# Neural-network predictions (not simulated directly)

Task: estimate the ML-r2SCAN+rVV10 result for As2 Au1 Ba2 Pt1 [No. 187].
Answer: imaginary part of the dielectric constant due to interband transitions at 0.75 eV 13

Q: What does ML-r2SCAN give for B1 Ca2 H1 O4 [No. 4]?
A: The refractive index is 1.7.

Q: What does ML-r2SCAN+rVV10 shifted to the HSE06 gap give for Cl4 Cs6 Eu3 I8 [No. 20]?
A: The η_max of an ideal 0.5 μm thick solar cell (direct transitions only) is 2 %.

Task: estimate the ML-r2SCAN result for Au2 La2 Si1 Sn1 [No. 156].
Answer: K/μ 2.1

Q: What does ML-r2SCAN give for Sn1 Sr5 Zn5 [No. 187]?
A: The density of states at the Fermi level is 0.45 per eV per atom.

Task: estimate the ML-r2SCAN result for LaIr2Cd2 [C2/c].
Answer: smallest principal plasma frequency 2.2 eV

Task: estimate the ML-r2SCAN result for Y10Mg3In24Sn16Ru2 [Cmmm].
Answer: bulk resistivity × electron mean free path 24 ×10⁻¹⁶ Ω m²

Q: What does ML-r2SCAN give for Ti3VW8 [Immm]?
A: The spectral extent of optical hyperbolicity is 0.00 eV.

Task: estimate the ML-r2SCAN result for Ba3(TaO4)2 [R-3m].
Answer: net magnetic moment μ 0.00 μ_B/atom

Task: estimate the ML-r2SCAN+rVV10 result for As3 Cd1 Ga9 Mg1 S11 [No. 17].
Answer: predicted minimum direct band gap 1.7 eV

Q: What does ML-r2SCAN give for Ga2 Ge1 Mg1 O6 [No. 15]?
A: The hole DOS mass m_dh is 5 mₑ.

Q: What does ML-r2SCAN give for Ca15In21Si2Ni4Bi7 [P4/mmm]?
A: The imaginary part of the dielectric constant due to interband transitions at 0.5 eV is 57.

Task: estimate the ML-DD-RSH-CAM result for a fluorine atom occupying an oxygen lattice site in As2 O8 Sr1 Zn2 [No. 14] (remark: further charges may be stable).
Answer: (+1/0) defect level below the bottom of the conduction band 2.5 eV

Task: estimate the ML-r2SCAN result for Ag1 Mg3 Ti3 [No. 176].
Answer: average volume per atom 19 Å³/atom

Task: estimate the ML-r2SCAN result for Mg2 Se4 Te7 Zn5 [No. 132] (at 300 K).
Answer: median group velocity of heat-carrying phonons 1.7 km s⁻¹

Q: What does ML-HSE06 give for Al4SbP3 [P21/m]?
A: The predicted fundamental gap including spin–orbit effects is 1.0 eV.